Estimated by a model fitted to DFT

formula & theory & remark & work of separation [J m-2] \\
\hline
TiO₂(101) (I4₁/amd)/RbHoO₂(101̄4) (R3̄m) stack & ML-predicted r2SCAN+rVV10 & - & 1.02 \\
R-3m Bi(01-12) on I-42d CaGeN2(110) & ML-predicted r2SCAN+rVV10 & this method failed a lab check: work of separation & 0.72 \\